Machine-learning estimates, not calculations

monoclinic ZrO2 (space group P21/c), La on Zr's site next to Mo on Zr's site by ML-HSE06 hybrid DFT -> pair binding energy (isolated defects minus complex) for (La_{Zr}–Mo_{Zr})^{+} from La_{Zr}^{-} + Mo_{Zr}^{2+} 0.62 eV
argutite (germanium(IV) oxide), Y substituting for Ge paired with Sn substituting for Ge by ML-predicted HSE06 hybrid DFT -> pair binding energy (isolated defects minus complex) for neutral pair from neutral constituents 0.03 eV
4H-carborundum, Si vacancy paired with K substituting for C by surrogate HSE06 hybrid DFT -> pair binding energy (isolated defects minus complex) for (K_{C}–V_{Si})^{3-} from K_{C}^{2-} + V_{Si}^{-} 3.97 eV
m-hafnium(IV) oxide, N substituting for O paired with Li substituting for Hf by ML-predicted HSE06 hybrid DFT -> pair binding energy (isolated defects minus complex) for neutral pair from neutral constituents 4.09 eV
wurtzite aluminium nitride (space group No. 186), In substituting for Al paired with Ca substituting for Al by estimated HSE06 hybrid DFT -> pair binding energy (isolated defects minus complex) for E_F at midgap -0.1 eV
wurtzite gallium mononitride (space group No. 186), Mn interstitial paired with Mo substituting for Ga by ML-predicted HSE06 hybrid DFT -> pair binding energy (isolated defects minus complex) for (Mo_{Ga}–Mn_{i})^{-} from Mo_{Ga}^{0} + Mn_{i}^{0} + e⁻ 1.15 eV
monoclinic gallium sesquioxide, Fe substituting for Ga paired with Al substituting for Ga by ML-estimated HSE06 hybrid DFT -> pair binding energy (isolated defects minus complex) for (Al_{Ga}–Fe_{Ga})^{0} from Al_{Ga}^{0} + Fe_{Ga}^{0} 0 eV
indium gallium zinc oxide (space group No. 10), Zn-on-Ga antisite defect paired with B substituting for In, compositionally ordered alloy by ML-HSE06 hybrid DFT -> pair binding energy (isolated defects minus complex) for E_F at midgap 0.17 eV
hexagonal boron nitride, Zr substituting for B paired with Al substituting for B by surrogate HSE06 hybrid DFT -> pair binding energy (isolated defects minus complex) for E_F at the CBM 0.27 eV
bixbyite diindium trioxide, Cl substituting for O paired with Ca substituting for In by estimated HSE06 hybrid DFT -> pair binding energy (isolated defects minus complex) for (Ca_{In}–Cl_{O})^{+} from Ca_{In}^{0} + Cl_{O}^{+} 0.32 eV
sapphire (aluminum(III) oxide), Sn substituting for Al paired with N substituting for O by ML-predicted HSE06 hybrid DFT -> pair binding energy (isolated defects minus complex) for E_F at the CBM -0.38 eV
diamond-cubic germanium, vanadium interstitial paired with substitutional B by ML-predicted HSE06 hybrid DFT -> pair binding energy (isolated defects minus complex) for E_F at the CBM 0.36 eV
wurtzite zinc monoxide (space group No. 186), Cu substituting for Zn paired with C substituting for O by surrogate HSE06 hybrid DFT -> pair binding energy (isolated defects minus complex) for (C_{O}–Cu_{Zn})^{-} from C_{O}^{-} + Cu_{Zn}^{0} 0.69 eV
zinc-blende Si0.5Ge0.5 (space group No. 216), Sn substituting for Si paired with Mg substituting for Ge, compositionally ordered alloy by ML-HSE06 hybrid DFT -> pair binding energy (isolated defects minus complex) for (Mg_{Ge}–Sn_{Si})^{2-} from Mg_{Ge}^{2-} + Sn_{Si}^{0} 0.12 eV
2H-moly disulfide (space group No. 194), N interstitial paired with Be substituting for Mo by ML-predicted HSE06 hybrid DFT -> pair binding energy (isolated defects minus complex) for (Be_{Mo}–N_{i})^{+} from Be_{Mo}^{0} + N_{i}^{+} 1.62 eV
C (space group Fd-3m), As on C's site next to La on C's site by ML-predicted HSE06 hybrid DFT -> pair binding energy (isolated defects minus complex) for neutral pair from neutral constituents 3.31 eV
anatase TiO2 (space group I41/amd), Nb on Ti's site next to P on O's site by ML-estimated HSE06 hybrid DFT -> pair binding energy (isolated defects minus complex) for (Nb_{Ti}–P_{O})^{8+} from Nb_{Ti}^{+} + P_{O}^{7+} -0.52 eV
quartz (silicon(IV) oxide) (space group No. 154), Cu interstitial paired with Y substituting for Si by ML-estimated HSE06 hybrid DFT -> pair binding energy (isolated defects minus complex) for (Y_{Si}–Cu_{i})^{0} from Y_{Si}^{-} + Cu_{i}^{+} 1.65 eV
β-trisilicon tetranitride (space group No. 176), Ti substituting for Si paired with Nb substituting for Si by estimated HSE06 hybrid DFT -> pair binding energy (isolated defects minus complex) for E_F at the VBM 0.19 eV
zinc-blende gallium monophosphide, Ga-on-P antisite defect paired with F substituting for P by ML-predicted HSE06 hybrid DFT -> pair binding energy (isolated defects minus complex) for (F_{P}–Ga_{P})^{-} from F_{P}^{0} + Ga_{P}^{-} 1.06 eV
cubic scandium sesquioxide, Sc vacancy paired with Ta substituting for Sc by surrogate HSE06 hybrid DFT -> pair binding energy (isolated defects minus complex) for (Ta_{Sc}–V_{Sc})^{3-} from Ta_{Sc}^{0} + V_{Sc}^{3-} 0.39 eV